ML estimates for materials that may not exist (not first-principles results)

ML-HSE06 + spin-orbit coupling gives the GaSb0.5As0.5/Al0.875Ga0.125As0.8125P0.1875 heterojunction grown on GaAs(001) (remark: this method failed a lab check) a hole barrier from the first layer into the second of 1.25 eV. ML-HSE06 + spin-orbit coupling gives the In0.5Ga0.5As0.3125P0.6875/Al0.25Ga0.75As0.625Sb0.375 heterojunction grown on GaP0.3125Sb0.6875(001) (remark: this method failed a lab check) a hole barrier from the first layer into the second of -0.38 eV. ML-HSE06 + spin-orbit coupling predicts that the In0.0625Al0.0625Ga0.875Sb/MgSe heterojunction grown on AlSb(110) (remark: this method failed a lab check) has a hole barrier from the first layer into the second of 2.33 eV. ML-HSE06 + spin-orbit coupling predicts that the Ga0.5625In0.4375As/In0.125Ga0.875As0.5625P0.4375 heterojunction grown on AlAs0.99Sb0.01(110) (remark: this method failed a lab check) has a hole barrier from the first layer into the second of 0.34 eV. ML-HSE06 + spin-orbit coupling predicts that the In0.125Ga0.875As0.0625P0.9375/Si heterojunction grown on Si(001) (remark: this method failed a lab check) has a hole barrier from the first layer into the second of 0.04 eV. ML-HSE06 + spin-orbit coupling gives the Ga0.125Al0.875As/GaSb0.625P0.375 heterojunction grown on GaAs(001) (remark: this method failed a lab check) a hole barrier from the first layer into the second of -1.19 eV. ML-HSE06 + spin-orbit coupling gives Ge/Hg0.0625Zn0.5Cd0.4375S on Si0.3125Ge0.6875(001) (remark: this method failed a lab check) a hole barrier from the first layer into the second of 1.94 eV. ML-HSE06 + spin-orbit coupling predicts that the InAs/Ga0.75Al0.25P heterojunction grown on Si0.3125Ge0.6875(001) (remark: this method failed a lab check) has a hole barrier from the first layer into the second of 0.83 eV. ML-HSE06 + spin-orbit coupling predicts that the In0.625Al0.375As0.375P0.625/AlSb0.625As0.375 heterojunction grown on InAs0.125P0.875(001) (remark: this method failed a lab check) has a hole barrier from the first layer into the second of -0.49 eV. ML-HSE06 + spin-orbit coupling gives Al0.3125Ga0.6875As/In0.125Ga0.875As on GaP0.5Sb0.5(001) (remark: this method failed a lab check) a hole barrier from the first layer into the second of -0.14 eV. ML-HSE06 + spin-orbit coupling predicts that the In0.5625Ga0.4375As0.9375P0.0625/In0.375Ga0.625As0.5625P0.4375 heterojunction grown on InAs(001) (remark: this method failed a lab check) has a hole barrier from the first layer into the second of -0.01 eV. ML-HSE06 + spin-orbit coupling gives Hg0.375Zn0.625Se/InAs0.6875P0.3125 on In0.5Al0.5As(001) (remark: this method failed a lab check) a hole barrier from the first layer into the second of -0.48 eV. ML-HSE06 + spin-orbit coupling predicts that the In0.25Ga0.75As0.3125Sb0.6875/Ga0.9375Al0.0625Sb heterojunction grown on InAs(001) (remark: this method failed a lab check) has a hole barrier from the first layer into the second of -0.09 eV. ML-HSE06 + spin-orbit coupling gives the GaAs/Ga0.9375Al0.0625As heterojunction grown on Al0.25Ga0.75As(001) (remark: this method failed a lab check) a hole barrier from the first layer into the second of 0.04 eV. ML-HSE06 + spin-orbit coupling predicts that the In0.1875Al0.75Ga0.0625As0.1875P0.8125/GaP0.5625As0.4375 heterojunction grown on GaAs(001) (remark: this method failed a lab check) has a hole barrier from the first layer into the second of -0.58 eV. ML-HSE06 + spin-orbit coupling predicts that the AlP/Ga0.3125Al0.6875As heterojunction grown on AlAs0.375P0.625(001) (remark: this method failed a lab check) has a hole barrier from the first layer into the second of -0.77 eV.